1. a-Si0.56Al0.35Li0.09O0.76N0.62: ML-r2SCAN+rVV10 (remark: a learned potential made the glass) Young's modulus 162 GPa
2. Ti2Ga/Si(100) Schottky contact, with Bi segregated at the interface: ML-r2SCAN with HSE06 band edges (remark: this method failed a lab check) Schottky barrier Φ_n 0.3 eV
3. KBr2F11 in I4/mcm, No. 140, F-on-Br antisite, defect formation energy minimized over growth conditions: ML-r2SCAN with HSE06 band edges (remark: further charges may be stable) E_form (E_F at midgap) 1.5 eV
4. bilayer of NiC4N2H8O4: ML-r2SCAN+rVV10 (remark: this method failed a lab check) interlayer separation energy 0.55 J/m^2
5. Ti5Si3/β-Ga2O3(100) Schottky contact: ML-r2SCAN specific interface energy γ_i -1.6 J/m^2
6. Eu(GaH4)2 in Pbcn, No. 60, (001)-oriented surface, from the bulk band edges: ML-HSE06 VBM depth below vacuum 5.1 eV
7. amorphous Si40Co32P15B13 oxide: ML-r2SCAN with HSE06's shift (remark: a learned potential made the glass; this method failed a lab check) predicted Tauc bandgap E_g 4.7 eV
8. AgInTeS in Cc, Sn on In's site: ML-HSE06 (remark: further charges may be stable) (+1/0) thermodynamic transition level above the valence band edge 1.1 eV
9. Bi2WO6 in Aea2, (110) surface: ML-r2SCAN VBM depth below vacuum 6.3 eV
10. Sn2SiRuTe4 in Cmc2_1, No. 36: ML-HSE06 predicted bandgap energy 0.8 eV
11. amorphous Si65Al26Ti9 oxynitride with 35% N: ML-r2SCAN (remark: a learned potential made the glass) total dielectric constant (electronic + ionic) 8
12. hexagonal Zr(0001)/monoclinic La2Si2O7(011) interface: ML-r2SCAN+rVV10 (remark: this method failed a lab check) work of interfacial separation 1.3 J/m^2
13. KTlNiF6 in P-31c, No. 163: ML-r2SCAN+U predicted bandgap energy 3.2 eV
14. Ge2SeS in Cmce: ML-r2SCAN and r2SCAN+rVV10 electronic contribution to the dielectric constant 11
15. Ca13Ir2 in Cmm2: ML-HSE06 predicted bandgap energy 0.0 eV
16. C2H5ClN6PbS in P2_1/c, No. 14: ML-r2SCAN+rVV10 bulk elastic modulus 24 GPa